Formula  Symmetry  Theory  Result
NiCdF6  R-3  ML-r²SCAN  mean phonon frequency 307 cm⁻¹
Y3GaTe2  P1, triclinic  ML-r²SCAN  θ_Debye 271 K
Hf3ZrZn8Si3Pd2  P4/mmm, tetragonal  ML-r²SCAN  average interband dielectric loss factor ε″ over the 800–2500 nm band 33
strontium oxyorthosilicate  R3m, rhombohedral  ML-r²SCAN  highest longitudinal piezoelectric constant e 0.7 C/m²